Surrogate-model predictions

| Compound | Theory | Remark | Work of separation [J/m²] |
|---|---|---|---|
| P21/m TaSe3(10-2) on Pm-3m Ni3Si(110) | ML-r2SCAN+rVV10 | - | 2.09 |
| CrO2(100)/Ni3B(010) interface | ML-r2SCAN+rVV10 | - | 2.51 |
| Zr(0001)/quartz-type GeO2(0001) interface | ML-r2SCAN+rVV10 | this method failed a lab check: a work of adhesion's change between two substrates | 2.14 |
| GdAlO3(001)/LuNiSb(110) interface | ML-r2SCAN+rVV10 | - | 1.15 |
| RuAl(110)/rutile-type TiO2(110) interface | ML-r2SCAN+rVV10 | this method failed a lab check: a work of adhesion's change between two substrates | 1.64 |
| P6/mmm BaAg5(10-10) on I4/mmm Y2BiO2(103) | ML-r2SCAN+rVV10 | - | 1 |
| LuIr2(100)/Si(100) interface | ML-r2SCAN+rVV10 | this method failed a lab check: work of separation | 4.92 |
| P63/mmc Zn(0001) on P6/mmm ThIr5(10-10) | ML-r2SCAN+rVV10 | - | 3.49 |
| KMnF3(100)/NiO(100) interface | ML-r2SCAN+rVV10 | - | 2.04 |
| IrSi(011)/LuRh2(100) interface | ML-r2SCAN+rVV10 | - | 3.68 |
| Na2S5(001)/Cu3TaS4(100) interface | ML-r2SCAN+rVV10 | - | 0.58 |
| Ti3AlC(110)/Mo2C(010) interface | ML-r2SCAN+rVV10 | - | 4.91 |